Surrogate-model predictions

With ML-predicted r2SCAN, we obtain for interstitial Mn diffusion in Cu2O in Pn-3m (cuprite, charge +1) a diffusion barrier of 0.52 eV.